Machine-learning estimates, not calculations

{"formula": "sinoite (Si2N2O)", "case": "Cl_i–Vac_N center", "xc": "estimated DFT-HSE06", "remark": "shallow levels aren't counted", "ε(+1/+2) − Ev [eV]": 1.21}
{"formula": "4H-SiC", "case": "Si_C–Bi_C center", "xc": "surrogate DFT-HSE06", "remark": "shallow levels aren't counted", "ε(+2/+3) − Ev [eV]": 0.14}
{"formula": "cassiterite (SnO2)", "case": "Ni_i–Nb_Sn center", "xc": "surrogate DFT-HSE06", "remark": "shallow levels aren't counted", "ε(+1/+2) − Ev [eV]": 2.05}
{"formula": "theta-Al2O3", "case": "K_Al–Fe_Al center", "xc": "ML-predicted DFT-HSE06", "remark": "shallow levels aren't counted", "ε(-2/-1) − Ev [eV]": 2.29}
{"formula": "HfO2", "sg": "Pca21", "case": "Si on Hf's site next to interstitial Ni", "xc": "ML-estimated DFT-HSE06", "remark": "shallow levels aren't counted", "ε(-4/-3) − Ev [eV]": 5.66}
{"formula": "monoclinic ordered Hf0.5Zr0.5O2", "sg": "#7", "case": "O_i–Vac_Hf center, ordered alloy", "xc": "surrogate DFT-HSE06", "remark": "shallow levels aren't counted", "ε(-6/-4) − Ev [eV]": 3.02}
{"formula": "monoclinic InGaZnO4", "sg": "#10", "case": "Li_Zn–Ba_Zn center, ordered alloy", "xc": "surrogate DFT-HSE06", "remark": "shallow levels aren't counted", "ε(0/+1) − Ev [eV]": 0.6}
{"formula": "hexagonal La2O3", "sg": "#164", "case": "C_O–As_La center", "xc": "surrogate DFT-HSE06", "remark": "shallow levels aren't counted", "ε(-6/-4) − Ev [eV]": 5.01}
{"formula": "cubic BN", "sg": "#216", "case": "O_N–Hf_B center", "xc": "ML-estimated DFT-HSE06", "remark": "shallow levels aren't counted", "ε(+1/+2) − Ev [eV]": 3.44}
{"formula": "MgO", "case": "O_i–Sc_Mg center", "xc": "ML-estimated DFT-HSE06", "remark": "shallow levels aren't counted", "ε(-1/+1) − Ev [eV]": 3.81}
{"formula": "wurtzite GaN", "sg": "P63mc", "case": "C on N's site next to interstitial O", "xc": "estimated DFT-HSE06", "remark": "shallow levels aren't counted", "ε(-1/0) − Ev [eV]": 1.57}
{"formula": "zinc-blende GaAs", "sg": "F-43m", "case": "Se on As's site next to interstitial Co", "xc": "surrogate DFT-HSE06", "remark": "shallow levels aren't counted", "ε(0/+2) − Ev [eV]": 1.21}
{"formula": "monoclinic ZrO2", "case": "O_i–Re_Zr center", "xc": "ML-DFT-HSE06", "remark": "shallow levels aren't counted", "ε(-1/0) − Ev [eV]": 3.42}
{"formula": "AlN", "case": "Zr_Al–Na_Al center", "xc": "ML-DFT-HSE06", "remark": "shallow levels aren't counted", "ε(-1/0) − Ev [eV]": 1.24}